According to ML-r2SCAN shifted to the HSE06 gap + spin-orbit coupling, Ba3Bi2S4Te2 (space group R-3m) has a linear absorption coefficient (direct transitions, 589 nm) of 22.3 per μm.
According to ML-r2SCAN shifted to the HSE06 gap, K3HgF7 (space group Cm) has a linear absorption coefficient (direct transitions, 589 nm) of 2.1 per μm.
At the ML-r2SCAN shifted to the HSE06 gap level, Cd2OSe (space group Pnma) shows a linear absorption coefficient (direct transitions, 589 nm) of 9.0 per μm.
At the ML-r2SCAN+rVV10 shifted to the HSE06 gap level, C8H6ClNO2 (space group P212121) shows a linear absorption coefficient (direct transitions, 589 nm) of 0.0 per μm.
According to ML-r2SCAN shifted to the HSE06 gap, F7Na3Zn (space group Cm) has a linear absorption coefficient (direct transitions, 589 nm) of 2.4 per μm.
At the ML-r2SCAN+rVV10 shifted to the HSE06 gap level, C6H18SrN4O12S2 (space group P-1) shows a linear absorption coefficient (direct transitions, 589 nm) of 0.0 per μm.
At the ML-r2SCAN+rVV10 shifted to the HSE06 gap level, C20K23N3O6S2 (space group P1) shows a linear absorption coefficient (direct transitions, 589 nm) of 0.1 per μm.
At the ML-r2SCAN shifted to the HSE06 gap level, YAgMo2O8 (space group I-4m2) shows a linear absorption coefficient (direct transitions, 589 nm) of 0.0 per μm.
At the ML-r2SCAN+rVV10 shifted to the HSE06 gap level, Na4Mg3P2Se9 (space group P-4) shows a linear absorption coefficient (direct transitions, 589 nm) of 0.0 per μm.
According to ML-r2SCAN+rVV10 shifted to the HSE06 gap, C14H6GeClN2O4 (space group P-1) has a linear absorption coefficient (direct transitions, 589 nm) of 0.2 per μm.
At the ML-r2SCAN+rVV10 shifted to the HSE06 gap level, AgSrTe3Y (space group Pnma) shows a linear absorption coefficient (direct transitions, 589 nm) of 1.5 per μm.
According to ML-r2SCAN+rVV10 shifted to the HSE06 gap, Br2CdINa (space group P21/m) has a linear absorption coefficient (direct transitions, 589 nm) of 0.0 per μm.
At the ML-r2SCAN+U shifted to the HSE06 gap level, Ba6Co3O12Sc (space group P1) shows a linear absorption coefficient (direct transitions, 589 nm) of 0.0 per μm.
According to ML-r2SCAN shifted to the HSE06 gap, Al2Br6CsF (space group Pa-3) has a linear absorption coefficient (direct transitions, 589 nm) of 0.0 per μm.
At the ML-r2SCAN+rVV10 shifted to the HSE06 gap level, C15H15NSe2 (space group P-1) shows a linear absorption coefficient (direct transitions, 589 nm) of 0.0 per μm.
At the ML-r2SCAN+rVV10 shifted to the HSE06 gap level, Br2Cl4PuTl2 (space group P21) shows a linear absorption coefficient (direct transitions, 589 nm) of 1.0 per μm.
At the ML-r2SCAN+rVV10 shifted to the HSE06 gap level, ordered NpTl2HgBr1.5Cl4.5 (space group P3m1) shows a linear absorption coefficient (direct transitions, 589 nm) of 0.0 per μm.
According to ML-r2SCAN+rVV10 shifted to the HSE06 gap, Fr2K7TaSe5S2 (space group P1) has a linear absorption coefficient (direct transitions, 589 nm) of 0.0 per μm.
According to ML-r2SCAN+rVV10 shifted to the HSE06 gap, K3P11 (space group Pbcn) has a linear absorption coefficient (direct transitions, 589 nm) of 0.0 per μm.
At the ML-r2SCAN shifted to the HSE06 gap level, NaSCeO3 (space group Pnma) shows a linear absorption coefficient (direct transitions, 589 nm) of 0.0 per μm.
At the ML-r2SCAN+rVV10 shifted to the HSE06 gap level, C16H14N4O2S (space group P-1) shows a linear absorption coefficient (direct transitions, 589 nm) of 0.0 per μm.
According to ML-r2SCAN shifted to the HSE06 gap, InNaO7P2 (space group P21/c) has a linear absorption coefficient (direct transitions, 589 nm) of 0.0 per μm.
At the ML-r2SCAN shifted to the HSE06 gap level, AgCaH6Rh (space group F-43m) shows a linear absorption coefficient (direct transitions, 589 nm) of 0.0 per μm.
According to ML-r2SCAN shifted to the HSE06 gap, BiCuNO5 (space group P-1) has a linear absorption coefficient (direct transitions, 589 nm) of 0.0 per μm.
According to ML-r2SCAN shifted to the HSE06 gap, CdS4ScY (space group Imma) has a linear absorption coefficient (direct transitions, 589 nm) of 0.1 per μm.
According to ML-r2SCAN+rVV10 shifted to the HSE06 gap, ordered CaGaSiAs1.8P1.2 (space group Cc) has a linear absorption coefficient (direct transitions, 589 nm) of 0.9 per μm.
At the ML-r2SCAN shifted to the HSE06 gap level, AsO5TlZr (space group C2/c) shows a linear absorption coefficient (direct transitions, 589 nm) of 0.0 per μm.
According to ML-r2SCAN shifted to the HSE06 gap, magnetoplumbite-type Ga12O19Pb has a linear absorption coefficient (direct transitions, 589 nm) of 0.0 per μm.
According to ML-r2SCAN+rVV10 shifted to the HSE06 gap, ordered Sr0.5Ca0.5AgSb (space group P-3m1) has a linear absorption coefficient (direct transitions, 589 nm) of 19.7 per μm.
At the ML-r2SCAN shifted to the HSE06 gap level, HNNa4 (space group I41/a) shows a linear absorption coefficient (direct transitions, 589 nm) of 1.1 per μm.
At the ML-r2SCAN shifted to the HSE06 gap level, B6P (space group Cmcm) shows a linear absorption coefficient (direct transitions, 589 nm) of 0.0 per μm.
At the ML-r2SCAN+rVV10 shifted to the HSE06 gap level, GeKScSe3 (space group P21/m) shows a linear absorption coefficient (direct transitions, 589 nm) of 7.0 per μm.